Surrogate-model predictions

TiSi2(001) (C54 structure)–W(110) interface | surrogate r2SCAN+rVV10 (remark: this method has passed no lab check, and failed one on pairs that react) | work of separation W_sep: 4.72 J/m2